# Learned estimates of DFT results for known or invented materials

ML-DFT-HSE06 predicts that Na$_{8}$ScH$_{14}$C$_{13}$N$_{3}$ [P$\bar{6}$m2] has an estimated band-gap energy of 1.48 eV.
ML-DFT-r2SCAN predicts that K$_{2}$LaNb$_{5}$O$_{15}$ [P$\bar{1}$] has an estimated band-gap energy of 2.95 eV.
ML-r2SCAN+rVV10 predicts that SrTh$_{4}$Ga$_{5}$Co$_{2}$ [Cmmm] has a formation energy per atom of -0.47 eV/atom.
ML-DFT-HSE06 predicts that the (110) surface of Na3RbP2O7 [C2221] (from the bulk band edges) has an ionization energy of 6.58 eV.
ML-DFT-r2SCAN predicts that Mg/Zn site exchange in MgZnO$_{2}$ [P3m1] (charge: 0) has a formation energy of a pair of neighbouring anti-site defects of -0.07 eV.
ML-DFT-r2SCAN gives CdGa$_{4}$S$_{7}$(101) [C2] an ionization energy of 6.45 eV.
ML-DFT-r2SCAN predicts that an amorphous SiO$_{2}$/HfO$_{2}$ stack with a layer of tantalum oxide at a cation areal density of 3.6×10¹⁴ cm⁻² (remark: a learned potential made the glass; this method failed a lab check; the HfO2 is largely crystalline) has a V$_{th}$ shift of -0.220 V.
ML-DFT-r2SCAN gives ThCu$_{2}$GaGe [P4/nmm] a bulk elastic modulus of 119 GPa.
ML-r2SCAN+rVV10 predicts that a ZrC(100) [Fm$\bar{3}$m]/MgAl$_{2}$Se$_{4}$(0001) [R$\bar{3}$m] stack (remark: this method failed a lab check) has a work of separation per unit area of 0.37 J m⁻².
ML-DFT-HSE06 gives BaNb$_{2}$O$_{6}$(010) [Pbam] (from the bulk band edges) an ionization energy of 6.49 eV.
ML-r2SCAN+rVV10 with HSE06 band edges predicts that an InSe(0001) [P$\bar{6}$m2]/AgCoO$_{2}$(0001) [P6$_{3}$/mmc] stack has a hole barrier from InSe into AgCoO$_{2}$ of 0.04 eV.
ML-DFT-r2SCAN predicts that Ta$_{59}$P$_{32}$Ga$_{9}$ metallic glass (remark: a learned potential made the glass) has a dens. of 12.59 g cm⁻³.
ML-DFT-r2SCAN predicts that Ba$_{2}$Si$_{3}$O$_{8}$ [P2$_{1}$] has a bulk elastic modulus of 67 GPa.
ML-r2SCAN+rVV10 with HSE06 band edges predicts that a CuCl(110) [F$\bar{4}$3m]/SiO$_{2}$(10$\bar{1}$1) [P3$_{2}$21] stack, lattice match 2 has a hole barrier from CuCl into SiO$_{2}$ of 3.63 eV.
ML-r2SCAN+rVV10 predicts that Rb6Li6V3As2P3O16 [P-1] has an estimated band-gap energy of 1.22 eV.
ML-r2SCAN+rVV10 with HSE06 band edges predicts that R-3m Ba3Nb2O8(01-15) on Pnma SnS(100) has a hole barrier from Ba$_{3}$Nb$_{2}$O$_{8}$ into SnS of -3.21 eV.
ML-r2SCAN+U predicts that CaZnTeO$_{5}$ [Pm] has an effective mass of a hole (m*$_{h}$) of 3.12 m_0.
ML-DFT-r2SCAN predicts that the a-SiO$_{2}$/a-HfO$_{2}$ interface with Sr–Ga oxide interlayer (cation ratio 75:25) (remark: a learned potential made the glass; this method failed a lab check; the HfO2 is largely crystalline) has a V$_{th}$ shift of -0.889 V.
ML-r2SCAN+rVV10 gives Ca$_{3}$Sc$_{3}$Cu$_{6}$Bi$_{8}$ [P$\bar{1}$] a bulk elastic modulus of 61 GPa.
ML-DFT-r2SCAN predicts that amorphous Si80Y17Ta3 oxynitride with 21% N (remark: a learned potential made the glass) has a ΔE$_{f}$ of -2.60 eV/atom.
ML-DFT-r2SCAN predicts that KMg3GeAs [P4/nmm] has a formation energy per atom of -0.57 eV/atom.
ML-r2SCAN+rVV10 gives a SrSnO$_{3}$(101) [Pnma]/SrTiO$_{3}$(110) [Pm$\bar{3}$m] stack, lattice match 2 (remark: this method failed a lab check) a work of separation per unit area of 1.79 J m⁻².
ML-r2SCAN+rVV10 predicts that amorphous 85.9SnO$_{2}$–4.3Ga$_{2}$O$_{3}$–4.3In$_{2}$O$_{3}$–5.4GeO$_{2}$ (mol%) (remark: a learned potential made the glass) has a dens. of 6.44 g cm⁻³.
ML-DFT-HSE06 gives Rb$_{3}$LiHfO$_{4}$ [P2$_{1}$/m] an estimated band-gap energy of 4.74 eV.
ML-DFT-r2SCAN gives a-Ge$_{33}$In$_{32}$As$_{4}$Se$_{31}$ (remark: a learned potential made the glass) a static dielectric constant of 26.4.
ML-PBEsol + SOC gives VIr3 [Pm-3m] an electrical resistivity at 300 K of 11.7 micro-ohm cm.
ML-DFT-r2SCAN gives the (101) surface of HfAlB2 [P4/mmm] a surface formation energy of 1.82 J m⁻².
ML-PBEsol+U predicts that BaSrMgSi$_{2}$O$_{7}$ [P2$_{1}$] (remark: without LO-TO splitting) has a highest-frequency Γ mode without LO–TO splitting of 1003 1/cm.
ML-r2SCAN with hybrid band edges predicts that a-In$_{0.8}$Ti$_{0.2}$O$_{1.37}$N$_{0.15}$/Si (remark: a learned potential made the glass; this method failed a lab check) has an electron barrier from Si into In$_{0.8}$Ti$_{0.2}$O$_{1.37}$N$_{0.15}$ of -0.99 eV.
ML-r2SCAN+rVV10 predicts that N/O site exchange in Si$_{2}$H$_{5}$KN$_{3}$O$_{4}$TaS [P$\bar{1}$] (charge: 0) has a formation energy of a pair of neighbouring anti-site defects of 0.90 eV.
ML-r2SCAN+rVV10 predicts that amorphous Te65Sr23W12 oxide (remark: a learned potential made the glass) has a dens. of 5.47 g cm⁻³.
ML-r2SCAN+U predicts that AgCuVO4 [I-4] has an electron effective mass m* of 6.3 m_0.